Surrogate-model predictions

[estimated HSE06] sinoite (Si2N2O), gallium substituting for silicon complexed with fluorine substituting for oxygen: binding energy (positive if they attract) (F_O(+1) + Ga_Si(-1) → F_O–Ga_Si(0)) = 1.64 eV